Estimated by a model fitted to DFT

[ML-estimated r²SCAN+rVV10] Al5C3N(0001) with a cubic GaN(111)B overlayer: work of separation = 2.17 J/m²
[ML-estimated r²SCAN+rVV10] CdSiAs2(110) with a Ca3VN3(001) overlayer: work of separation = 1.3 J/m²
[ML-estimated r²SCAN+rVV10] Dy2O3(110) with a LaZn(110) overlayer (remark: this method failed a lab check: work of separation): work of separation = 1.93 J/m²
[ML-estimated r²SCAN+rVV10] Ta(110)/RuB2(210) (ruthenium diboride type) (remark: this method has passed no lab check, and failed one on pairs that react): work of separation = 5.04 J/m²
[ML-estimated r²SCAN+rVV10] Zr2Ni(101) with an A15 W(100) overlayer: work of separation = 4.84 J/m²
[ML-estimated r²SCAN+rVV10] Pm-3m HoMg(100) on Fm-3m RbI(110) (remark: this method failed a lab check: work of separation): work of separation = 0.46 J/m²
[ML-estimated r²SCAN+rVV10] CuCrO2(1-102) with a SrAgP(10-10) overlayer: work of separation = 0.83 J/m²
[ML-estimated r²SCAN+rVV10] Fm-3m Cu(111) on Pnma SnS(100) (remark: this method failed a lab check: work of separation): work of separation = 1.19 J/m²
[ML-estimated r²SCAN+rVV10] BaMg2As2(10-11) with a GeS(100) overlayer: work of separation = 0.49 J/m²
[ML-estimated r²SCAN+rVV10] CoF2(100) with a RbCl(100) overlayer: work of separation = 0.4 J/m²
[ML-estimated r²SCAN+rVV10] Fm-3m YSb(100) on R-3m LiPb(10-11): work of separation = 0.79 J/m²
[ML-estimated r²SCAN+rVV10] P6/mmm LaCu2(0001) on F-43m ZnS(111)A (remark: this method failed a lab check: work of separation): work of separation = 1.52 J/m²
[ML-estimated r²SCAN+rVV10] Pmmn RuB2(100) on P63/mmc BaAgP(10-12) (remark: this method failed a lab check: work of separation): work of separation = 1.91 J/m²
[ML-estimated r²SCAN+rVV10] MoO3(100) with a Tc(0001) overlayer (remark: this method failed a lab check: work of separation): work of separation = 1.72 J/m²
[ML-estimated r²SCAN+rVV10] LaCuO3(10-14) with a TaN(10-11) [P-62m] overlayer: work of separation = 4.15 J/m²
[ML-estimated r²SCAN+rVV10] AlF3(11-20) with a cubic GeTe(100) overlayer: work of separation = 0.25 J/m²